Source of all values: a machine-learned model estimating the named method's output, not calculations or measurements. Some random noise has been added.

The ML-predicted HSE06 value of the neutral-interstitial binding energy for a single Hf interstitial bound to a cluster of three Al substituted next to a vacancy in Si is 1.7 eV.
In ML-predicted HSE06, the binding energy (energy released when two neutral defects form a neutral pair) associated with a single Sn atom replacing Ge and Zn on the Si sublattice side by side in SiGe, ordered as zinc blende (the real alloy is random) is about 0.4 eV.
According to ML-predicted HSE06, the binding energy (energy released when two neutral defects form a neutral pair) for Zn at a site normally held by Si paired with O substituting for Si at nearest-neighbour distance in SiGe, ordered as zinc blende (the real alloy is random) equals 0.97 eV.
Within ML-predicted HSE06, the pair binding energy for substitutional Mn on the Ge site paired with In at a site normally held by Ge at nearest-neighbour distance in SiGe, ordered as zinc blende (the real alloy is random) (remark: all defects neutral) comes to 0.5 eV.
For the Al interstitial as a nearest neighbour of substitutional S on the Ge site in SiGe (remark: all defects neutral), ML-predicted HSE06 gives the binding energy as about 2.25 eV.
Result for vanadium at an interstitial site added to a vacancy decorated with one P on adjacent substitutional sites in Si, ML-predicted HSE06 level, capture energy (drop in energy on adding one neutral interstitial to the neutral cluster): 3.6 eV.
What does ML-predicted HSE06 give for the interstitial detachment energy (cost of moving the added interstitial far from the cluster, all species neutral) of one Ta atom in an interstitial position bound to a monovacancy with one Ga substituted in its first shell in silicon? 3.32 eV.
What does ML-predicted HSE06 give for the pair dissociation energy (energy needed to split the neutral pair into isolated neutral defects) of a single Na interstitial with the Nb-on-Ge substitution as its nearest neighbour in SiGe, ordered as zinc blende (the real alloy is random)? about 0.42 eV.
Modelling one Ta atom in place of a host Ge atom adjacent to H at a site normally held by Ge in SiGe, ordered as zinc blende (the real alloy is random) (remark: all defects neutral) with ML-predicted HSE06, one finds that the defect-defect binding energy is about 2.33 eV.
Going by ML-predicted HSE06, the pairwise binding energy for O occupying one Si site next to substitutional Al in Si (Fd-3m) (remark: all defects neutral) should be 1.81 eV.
In the ML-predicted HSE06 description of a cluster of two Sn and one N substituted next to a vacancy in Ge (remark: all defects neutral), the overall binding energy is 2.62 eV.
System: the BeIn2V complex in germanium; functional: ML-predicted HSE06; full dissociation energy (cost of separating the cluster into a vacancy and individual dopants, all neutral): 2.9 eV.
We report the ML-predicted HSE06 binding energy (separated minus paired, all defects neutral) for Ge (Fd-3m) containing B on the Ge sublattice and a single Zn interstitial as nearest neighbours as about 0.92 eV.
